Machine-learning estimates, not calculations

According to ML-predicted r2SCAN, interstitial Zr with charge +2 in GaP (zinc-blende) has an energy barrier for diffusion (excluding formation) of 1.59 eV.
At the ML-HSE06 level, a Sr atom occupying a Zr site beside Si at a Hf site in Hf0.5Zr0.5O2 in hafnia's polar orthorhombic form, with Hf and Zr in alternate (001) planes shows a binding energy (positive if they attract) (Fermi level at the host's own trapped hole's level) of 0.38 eV.
At the ML-predicted HSE06 level, the nearest-neighbour configuration of the O-on-Si substitution and a vacant Si site in zinc-blende SiGe (an ordered alloy) shows a complex binding energy with E_F at mid-gap of 1.37 eV.
At the ML-estimated HSE06 level, Br on Te's site next to interstitial Be in zinc-blende CdTe [F-43m] shows a binding energy for all-neutral constituents of 0.4 eV.
At the surrogate HSE06 level, a nearest-neighbor pair of a silicon atom occupying a calcium site and silicon on the calcium site in fluorite CaF2 shows a binding energy (positive if they attract) (Si_Ca(+2) + Si_Ca(+2) → Si_Ca–Si_Ca(+4)) of -0.22 eV.
According to surrogate HSE06, the Sn_Al-Sn_Al pair in corundum (Al2O3) has a binding energy at E_F = the conduction band's bottom of 0.12 eV.
According to ML-predicted HSE06, the Fe interstitial, q = +1 in ZnSe [F-43m] (zinc-blende) has a migration enthalpy of 0.38 eV.
At the ML-predicted HSE06 level, a complex of a silicon atom occupying a gallium site and a V_Ga vacancy in wurtzite GaN shows an energy gain upon Si_Ga(+1) + v_Ga(-3) → Si_Ga–v_Ga(-2) of 1.57 eV.
According to ML-predicted HSE06, one K atom in place of a host Mo atom directly beside one K atom in place of a host Mo atom in molybdenite (MoS2) [P63/mmc] has an equilibrium binding energy at the conduction band's bottom of -0.24 eV.
According to ML-HSE06, the N_As-P_Ga pair in zinc-blende GaAs has a binding energy (positive if they attract) (between neutral defects) of 0.82 eV.
At the ML-predicted r2SCAN level, arsenic migration by the interstitial mechanism in SrTiO3 [I4/mcm] (tetragonal, charge -1) shows a migration barrier of 1.12 eV.
At the ML-HSE06 level, a complex of selenium substituting for nitrogen and interstitial lithium in bulk hexagonal BN shows a binding energy for Se_N(+1) + Li_i(+1) → Se_N–Li_i(+2) of -1.08 eV.
According to ML-predicted HSE06, one W atom in place of a host Hf atom and the As-on-O substitution on neighbouring sites in monoclinic HfO2 has a binding energy (positive if they attract) (Fermi level at mid-gap) of 1.71 eV.
According to estimated HSE06, the first-neighbour pair formed by F on the Si sublattice and one B atom in place of a host C atom in 4H-SiC (remark: shallow levels aren't counted) has a 0/-1 level relative to the VBM of 2.56 eV.
At the estimated HSE06 level, a Li_i interstitial beside Cd substituting for Ge in α-Ge shows a pair binding energy for a Fermi level at mid-gap of 0.72 eV.
At the surrogate HSE06 level, a complex of interstitial Be and substitutional Cd on the Sn site at nearest-neighbour separation in rutile SnO2 [P42/mnm] (remark: shallow levels aren't counted) shows a transition level for +1/0 relative to the VBM of 0.4 eV.
According to ML-estimated HSE06, a complex of silver in place of one indium atom and a B_In substitution in bixbyite In2O3 [Ia-3] has a binding energy, neutral complex from neutral partners of 0.6 eV.
According to ML-DFT-HSE06, Te on C's site next to interstitial vanadium (V, which isn't a vacancy) in C [Fd-3m] has a binding energy (positive if they attract) (Te_C(0) + vanadium_i(-1) → Te_C–vanadium_i(-1)) of 2.93 eV.
According to surrogate r2SCAN, interstitially diffusing Ca, q = +2 in Y3Al5O12 (garnet) has a migration energy of 0.82 eV.
At the ML-HSE06 level, Au on Si's site next to Sn on Si's site in c-Si (remark: shallow levels aren't counted) shows a transition level above valence band (0/-1) of 0.67 eV.
According to surrogate HSE06, Re on Al's site next to a vacancy of Al in wurtzite AlN has a binding energy of the complex formed via Re_Al(+1) + v_Al(-1) → Re_Al–v_Al(0) of 2.63 eV.
According to ML-predicted HSE06, Cd on the Si site paired with a H_i interstitial in α-quartz SiO2 [P3221] (remark: shallow levels aren't counted) has a 0/-1 thermodynamic level (from VBM) of 1.7 eV.
According to ML-HSE06, Cl on the O sublattice immediately neighbouring a single Mo atom replacing Ga in β-Ga2O3 [C2/m] (remark: shallow levels aren't counted) has a transition level above valence band (+4/+3) of 1.02 eV.
According to ML-predicted r2SCAN, Be(i)(0) in ZnTe (zinc-blende) has a rate-limiting migration barrier of 0.67 eV.
At the ML-HSE06 level, the H interstitial next to Be at a site normally held by Zn in InGaZnO4 [P2/m] (an ordered alloy) shows a binding energy of the +1 complex of 0.36 eV.
According to surrogate r2SCAN, substitutional Li on the N sublattice diffusing with a N vacancy in TiN (rock-salt) has a migration enthalpy of 3.28 eV.
According to ML-HSE06, vacancy-mediated Ta diffusion in Sc2O3 [Ia-3] (bixbyite, on Sc's site, paired with a vacancy of Sc, charge -2) has a hopping barrier for long-range diffusion of 3.21 eV.
At the ML-HSE06 level, the nearest-neighbour configuration of the Zn vacancy and one Zn atom in place of a host S atom in zinc-blende ZnS shows an energy gain upon Zn_S(0) + v_Zn(-2) → Zn_S–v_Zn(-2) of 1.1 eV.
According to ML-predicted HSE06, a nearest-neighbor pair of Ta in place of one In atom and F on the P site in zinc-blende InP [F-43m] has a binding energy (positive if they attract) (F_P(0) + Ta_In(+1) → F_P–Ta_In(+1)) of 0.81 eV.
According to ML-predicted HSE06, N replacing an O atom next to Ta replacing a Si atom in zircon-type HfSiO4 has a binding energy (positive if they attract) (N_O(0) + Ta_Si(+1) → N_O–Ta_Si(+1)) of 0.18 eV.
According to ML-predicted HSE06, the first-neighbour pair formed by Si on the B sublattice and Zr at a site normally held by B in zinc-blende BAs (remark: shallow levels aren't counted) has a transition level above valence band (+1/0) of 1.77 eV.
According to surrogate HSE06, the B_Zr-Ta_Zr pair in monoclinic ZrO2 [P21/c] (remark: shallow levels aren't counted) has an energy of the 0/-1 transition below the conduction band bottom of 0.43 eV.